# Output of a DFT surrogate for materials that may not exist (not simulated directly)

When PbAl2Ge2O8 (No. 156) is calculated with ML-r²SCAN, the hole mass is 5.4 m_e.
When CsMgBi (No. 198) is calculated with ML-r²SCAN, the hole mass is 1.02 m_e.